Surrogate-model predictions

We ran estimated HSE06 on a B atom occupying a Hf site next to Ta replacing a Hf atom in HfO2 (Pca21) (remark: shallow levels aren't counted) and found that its -5/-6 charge-state transition energy above the VBM is 5.78 eV.